However they are worded, all statements below give machine-learned estimates of the named method's results, not calculations or measurements. Some random noise has been added.

Entry for an interstitial boron atom at the interface that SiGe(110) forms with HfIr3 (remark: an idealized interface): ML-estimated DFT (r2SCAN) segregation energy (energy change on moving the dopant from inside the semiconductor to its most stable interface site) = about -5.23 eV.
ML-estimated hybrid DFT (HSE06) binding energy (positive if bound) for neutral pair from neutral constituents for a vacancy of C next to interstitial Ag in 4H-SiC (P63mc): 6.2 eV.
The ML-estimated DFT (r2SCAN) data give the dopant segregation energy for an interstitial molybdenum atom at the buried interface of PtSn-covered Si(111) (remark: an idealized interface) as -1.49 eV.
In ML-estimated DFT (r2SCAN), the dopant segregation energy (best interface site relative to the semiconductor interior, negative if the interface is preferred) associated with interstitial tungsten at the La4Rh3 (relaxed from COD 1541074)/Si(111) interface (remark: an idealized interface) is -1.4 eV.
At the ML-estimated hybrid DFT (HSE06) level, the interstitial detachment energy (cost of moving the added interstitial far from the cluster, all species neutral) for an extra hafnium atom between lattice sites added to the Be2V cluster in diamond cubic Si (Fd-3m) is 3.53 eV.
Entry for substitutional indium on the Si site at the CuTe/Si(110) interface (remark: an idealized interface): ML-estimated DFT (r2SCAN) bulk-to-interface transfer energy (dopant energy at the best interface site minus that in the semiconductor) = about -1.9 eV.
ML-estimated DFT (r2SCAN) predicts the interface segregation energy for a substitutional carbon atom at the interface of amorphous HfSiO4 on Si(001) (remark: an idealized interface; a learned potential made the glass) to be about -0.6 eV.
This section concerns the In(101)/TiSi(001) (FeB structure) stack with fluorine at 0.92 monolayer coverage between the layers (remark: this method has passed no lab check, and failed one on pairs that react), whose relaxed work of separation in ML-estimated r²SCAN+rVV10 is about 0.75 J m⁻².
Q: What is the ML-estimated hybrid DFT (HSE06) association energy for neutral pair from neutral constituents (energy released on pairing) for the silicon–zirconium complex (SiTi–ZrTi) in tetragonal O3SrTi (I4/mcm, #140)? A: about 0.7 eV.
Question: For V_Si–V_Hf in hafnium orthosilicate (I41/amd, #141), what is the E_bind for neutral pair from neutral constituents (energy released on pairing) in ML-estimated hybrid DFT (HSE06)? Answer: about 3.35 eV.
